Approximate values from a learned model for known or invented materials (not calculations).

ML-r2SCAN+U run on YCuO3 (P63cm) finished: shear modulus G = 63 GPa
ML-r2SCAN meta-GGA run on Sr2La2AlSb11O29 (P41, #76) finished: total (electronic + ionic) dielectric constant = 20
ML-r2SCAN+U run on Na4Fe5O10 (P3221, #154) finished: predicted band-gap energy = 1.5 eV
ML-HSE06 + SOC run on Zn0.0625Cd0.9375Te/Hg0.5Mg0.5S0.125Se0.125Te0.75 on CdTe(110) (remark: this method failed a lab check) finished: valence band discontinuity ΔEv (positive if higher in Zn0.0625Cd0.9375Te) = 0.1 eV
ML-r2SCAN meta-GGA run on Ta3Tl/a-ZrO2 gate stack (remark: a learned potential made the glass) finished: unrelaxed Wad = 1.5 J/m2
ML-r2SCAN meta-GGA run on Ta4Au4C3 (R-3m, #166) finished: B0 = 214 GPa
ML-r2SCAN+U run on Cd3Ta2O8 (1 0 1) (I41/a, #88) finished: E_vac − E_VBM = 6.5 eV
ML-r2SCAN with HSE06 band edges run on InF3 (R-3c), interstitial In, in the growth that favours it most (remark: further charges may be stable) finished: E_form (EF at midgap) = -2.3 eV
ML-r2SCAN+rVV10 run on Rb3Ba9Sb8As3 (Pnma, #62), temperature: 300 finished: lattice contribution to the thermal conductivity at 300 K (directional average, single isotope per element, r2SCAN + BTE) = 0.6 W/(m·K)
ML-r2SCAN on a learned potential's paths run on Ba4ZrO6 (P21, #4), barium diffusion via vacancies, ion charge: 2, path: the easiest finished: activation barrier for hopping = 1.1 eV
ML-HSE06 hybrid DFT run on ordered Hg0.5Zn0.5SiAs2 (I-4, #82), B_{As} (remark: further charges may be stable) finished: (+/0) level relative to the valence band maximum = 0.0 eV
ML-r2SCAN meta-GGA run on AuSb2 contact to ZnO(000-1) finished: interfacial energy γ = 1.1 J/m2
ML-r2SCAN meta-GGA run on ordered Na0.5Li0.5MgCuF6 (P42nm, #102) finished: electron effective mass = 14 m_e
ML-HSE06 + SOC run on Al0.625Ga0.375As/GaAs0.125P0.875 interface, coherently strained to (001)-oriented GaP (remark: this method failed a lab check) finished: valence band discontinuity ΔEv (positive if higher in Al0.625Ga0.375As) = 0.2 eV
ML-PBEsol+U run on Ba2CaNp2O7 (Cm, #8) finished: high-frequency dielectric constant ε∞ = 4.8
ML-r2SCAN meta-GGA run on Nb4NiGa (P4/mcc, #124) finished: B0 = 190 GPa
ML-r2SCAN+rVV10 run on Cd(0001) on Al-ended AlB2(0001) (aluminium diboride structure) (remark: this method failed a lab check) finished: interface separation energy = 1.1 J/m2
ML-r2SCAN+rVV10 with HSE06 band edges run on rhombohedral perovskite-type LaAlO3(11−20) with a Pt(001) overlayer finished: n-SBH = 2.3 eV
ML-r2SCAN+rVV10 with HSE06 band edges run on antimony selenide (R-3c, #167), I_{Se} (remark: further charges may be stable) finished: (+/0) level relative to the valence band maximum = 0.4 eV
ML-r2SCAN+rVV10 with HSE06 band edges run on β-NaFeO2-type MgSiN2(100) with an Ag(111) overlayer finished: n-SBH = 3.4 eV
ML-HSE06 + SOC run on In0.1875Al0.125Ga0.6875As/Al0.625Ga0.375As0.3125Sb0.6875 interface, coherently strained to (001)-oriented In0.125Ga0.875As (remark: this method failed a lab check) finished: valence band discontinuity ΔEv (positive if higher in In0.1875Al0.125Ga0.6875As) = -0.6 eV
ML-r2SCAN meta-GGA run on Li4Ba3As4 (Immm) finished: high-frequency dielectric constant ε∞ = 9
ML-r2SCAN meta-GGA run on ZrAuGa2 (P4/mmm), (102) surface finished: E_surf = 1.4 J/m2
ML-r2SCAN meta-GGA run on RuPb(CO3)2 (P-1, #2) finished: formation energy = -1.3 eV per atom
ML-HSE06 hybrid DFT run on C14H9F2N (P-1) finished: predicted band-gap energy = 3.3 eV
ML-HSE06 hybrid DFT run on BaSm2PtO5 (P4/mbm), Sc on Sm's site (remark: further charges may be stable; 4f levels left out) finished: (0/-) level relative to the valence band maximum = 3.4 eV
ML-r2SCAN meta-GGA run on HfTiSnO6 (P21/c, #14) finished: shear modulus G = 89 GPa
ML-r2SCAN meta-GGA run on CePtP (P63/mmc, #194) finished: shear modulus G = 54 GPa
ML-r2SCAN+rVV10 run on amorphous Mg66Sr34 oxide (remark: a learned potential made the glass) finished: modulus of elasticity in tension = 85 GPa
ML-HSE06 hybrid DFT run on Sn2ZnO6 (P-31m) finished: predicted band-gap energy = 0.7 eV
ML-r2SCAN+rVV10 run on BaAgTe2 (P21/c, #14), V_{Ba}^0, barium chemical potential at its upper limit finished: ΔEf = 5.4 eV
ML-r2SCAN+U run on Sr30ZnMnO32 (P4/mmm) finished: electron effective mass = 0.5 m_e